{"compound": "Sc2Mn3Ga", "space_group": "C2", "system": "(20-1) surface", "method": "ML-r2SCAN meta-GGA", "surface energy [J/m2]": 1.63}
{"compound": "Ga3CoMg4 (104)", "space_group": "P4/mmm", "method": "an ML model of the study of adsorption in HSE06+D4 (starting from r2SCAN+rVV10's structures)", "adsorption energy of O by HSE06+D4 [eV]": -1.31}
{"compound": "amorphous Pb30Se27Bi22Hf21 oxide", "method": "ML-r2SCAN with HSE06's shift", "remark": "a learned potential made the glass; this method failed a lab check", "estimated Tauc gap [eV]": 3.73}
{"compound": "NbICl3", "space_group": "Immm", "method": "ML-TASK", "estimated band gap [eV]": 1.44}
{"compound": "Mn11RhAl24 (102)", "space_group": "P1", "method": "ML-r2SCAN meta-GGA", "surface energy [J/m2]": 1.58}
{"compound": "GaN/a-Si0.8Sc0.2O1.38N0.35 interface", "method": "ML-r2SCAN with hybrid band edges", "remark": "a learned potential made the glass; this method failed a lab check", "electron barrier [eV]": 3.21}
{"compound": "Cs3Na3Cd3Se2S4", "space_group": "P3", "system": "(0001) surface", "method": "ML-r2SCAN+rVV10", "surface energy [J/m2]": 0.32}
{"compound": "HfTePt6", "space_group": "P4/mmm", "method": "ML-r2SCAN meta-GGA", "energy of formation [eV/atom]": -0.54}
{"compound": "Ge4Te5Se3", "space_group": "P21/c", "method": "ML-HSE06 hybrid DFT", "estimated band gap [eV]": 1.25}
{"compound": "Sn5Ir2O12", "space_group": "C2/m", "system": "Ir–Sn exchange defect, charge: 0", "method": "ML-r2SCAN meta-GGA", "energy to exchange two nearby atoms [eV]": 0.44}
{"compound": "Zr3Ga3Al (110)", "space_group": "Cmcm", "method": "ML-r2SCAN meta-GGA", "work function [eV]": 3.99}
{"compound": "GaRh4Zn2Al", "space_group": "P4/mmm", "method": "ML-r2SCAN meta-GGA", "shear modulus [GPa]": 101}
{"compound": "rubidium(I) oxide", "space_group": "P63/mmc", "method": "ML-HSE06+D3", "estimated band gap [eV]": 2.70}
{"compound": "cubic ZnSe(110)/orthorhombic BaCl2(100) heterostructure", "method": "ML-r2SCAN+rVV10 with HSE06 band edges", "valence offset (film less substrate) [eV]": 2.56}
{"compound": "Ni(111)/Ta2O5(111)", "method": "ML-r2SCAN+rVV10", "remark": "this method failed a lab check", "work of separation [J/m²]": 1.32}
{"compound": "Zr3S (021)", "space_group": "Cmcm", "method": "ML-r2SCAN meta-GGA", "surface energy [J/m2]": 1.66}
{"compound": "Ca8SbP5", "space_group": "I-4", "method": "ML-HSE06 hybrid DFT", "estimated band gap [eV]": 0.00}
{"compound": "Mn2VW2SbO14", "space_group": "P3", "method": "ML-r2SCAN+U+rVV10", "energy of formation [eV/atom]": -2.03}
{"compound": "amorphous Ta33Nb31Te19Ti17 oxide", "method": "ML-r2SCAN+rVV10", "remark": "a learned potential made the glass", "Young's modulus [GPa]": 77}
{"compound": "Be2GaPN4", "space_group": "I-4", "system": "Mg-on-Ga substitution (Mg(Ga))", "method": "ML-r2SCAN with HSE06 band edges", "remark": "further charges may be stable", "transition level above valence band (0/-1) [eV]": 0.81}
{"compound": "InGaAs (In fraction 0.5)/Al0.75Ga0.25As0.3125Sb0.6875 heterostructure, (110) orientation, at the in-plane lattice constant of GaP0.4375Sb0.5625", "method": "ML-HSE06 with spin–orbit coupling", "remark": "this method failed a lab check", "electron barrier from the first layer into the second [eV]": 0.69}
{"compound": "Ba2HfP2O9", "space_group": "C2", "method": "ML-r2SCAN meta-GGA", "hole mass [m_e]": 6.5}
{"compound": "Ti3PtAuC2", "space_group": "P2/m", "method": "ML-r2SCAN meta-GGA", "shear modulus [GPa]": 87}
{"compound": "Al3IrSe6 (10-10)", "space_group": "P-31c", "method": "ML-r2SCAN+rVV10", "surface energy [J/m2]": 0.47}